| compound | symmetry | system | method | remark | result |
|---|---|---|---|---|---|
| ML WSe2/amorphous Si0.9Ba0.1O1.9 interface | - | - | ML-r2SCAN with hybrid band edges | a learned potential made the glass; this method failed a lab check | ΔEc (barrier for electrons) 2.05 eV |
| KYS2 | R-3m | potassium vacancy defect (Vac_K) | ML-r2SCAN+rVV10 with HSE06 band edges | further charges may be stable | acceptor ionization energy (0/-) 0.37 eV |
| Ba2TiTaO6(331) surface | Fm-3m | - | ML-r²SCAN | - | surface energy σ 1.43 J/m2 |
| Bi2OS2(001)/LiOH(001) interface | - | - | ML-r2SCAN+rVV10 with HSE06 band edges | - | VBO (Bi2OS2 relative to LiOH) 1.31 eV |
| MnTe(0001)/Tl2O(0001) stack | - | - | ML-r2SCAN+rVV10 | this method failed a lab check | work of separation (WoS) 0.26 J/m2 |
| Cd0.125Mg0.875Se/GaP0.25Sb0.75 on InP(001) | - | - | ML-HSE06 with spin–orbit coupling | this method failed a lab check | VBO (Cd0.125Mg0.875Se relative to GaP0.25Sb0.75) -2.15 eV |
| glassy hafnium aluminum yttrium oxynitride (Hf0.58Al0.25Y0.17O0.716N0.716) | - | - | ML-r2SCAN+rVV10 | a learned potential made the glass | ΔEf -2.60 eV/atom |
| SrYAgSe3 | P21/m | - | ML-evGW0 | - | predicted electronic band gap 2.18 eV |
| SrBe2P2 | P-3m1 | phosphorus self-interstitial (P_i), in the growth environment that most promotes this defect | ML-r2SCAN with HSE06 band edges | further charges may be stable | E_form (EF at midgap) 3.13 eV |
| Th3AsP3 | R3m | - | ML-HSE06 | - | predicted electronic band gap 0.57 eV |
| C4H7LiO6 | P2 | vacancy-mediated oxygen self-diffusion, ion charge: -2, path: the easiest | ML-r2SCAN on a learned potential's paths | - | migration barrier 0.83 eV |
| C32H28Cl2CuN4O2 | P-1 | - | ML-HSE06 | - | predicted electronic band gap 2.92 eV |